Provenance: each value below was estimated by a machine-learned model emulating the named method, and none was calculated or measured. Some random noise has been added.

Property: energy of segregation (dopant at the optimal interface site minus dopant in the semiconductor); system: substitutional B on the Ge site at an interface site in the Ta/Ge (111) stack (remark: an idealized interface); surrogate DFT-r2SCAN value: about -1.14 eV.
If surrogate DFT-r2SCAN is used for substitutional S on the Si site at the boundary between Si (001) and a film of Pd₂B (relaxed from COD 1511294) (remark: an idealized interface), the resulting best-site segregation energy is -2.2 eV.
Note that the surrogate DFT-r2SCAN interface segregation energy (lowest-energy interface site minus semiconductor bulk site) for Cr₃Ga (relaxed from COD 1524415) on Si (001) with the N_i defect at the interface (remark: an idealized interface) is -1.1 eV.
For vanadium at an interstitial site sitting between the Pb film and the Ge (001) surface (remark: an idealized interface), we find the surrogate DFT-r2SCAN best-site segregation energy to be -1.7 eV.
Evaluating the segregation energy for the B-on-Si substitution at the interface between Nb₃Ga₂ (relaxed from COD 1523839) and Si (110) (remark: an idealized interface) with surrogate DFT-r2SCAN gives -1.05 eV.
The predicted energy of segregation (dopant at the optimal interface site minus dopant in the semiconductor) for Sc₃Si₅ on Si (001) with one Li atom in an interstitial position at the interface (remark: an idealized interface), using surrogate DFT-r2SCAN, is -0.4 eV.
The surrogate DFT-r2SCAN data give the dopant segregation energy (positive if the dopant prefers the semiconductor interior to every interface site) for interstitial Hf at the plane of contact between Mo₃Ga (relaxed from COD 4003990) and Si (001) (remark: an idealized interface) as -2.7 eV.
Note that the surrogate DFT-r2SCAN segregation energy (best interface site versus semiconductor bulk, negative values favour pile-up) for the Pt interstitial where amorphous Sc₀.₉Al₀.₁O₁.₅ meets Si (001) (remark: an idealized interface; a learned potential made the glass) is -0.3 eV.
Within surrogate DFT-r2SCAN, the interfacial segregation energy for a single B atom replacing Ge at an interface site in the YSi/Ge (001) stack (remark: an idealized interface) comes to -0.46 eV.
Turning to the Lu/Si (001) interface with Zn at an interstitial site (remark: an idealized interface), the surrogate DFT-r2SCAN interfacial segregation energy amounts to -2.34 eV.
Entry for As on the Si sublattice at the interface of Gd₃Si₅ (AlB2 type with ordered vacancies) on Si (110) (remark: an idealized interface): surrogate DFT-r2SCAN segregation energy (final minus initial energy as the dopant leaves the semiconductor interior for the best interface site) = -1.1 eV.
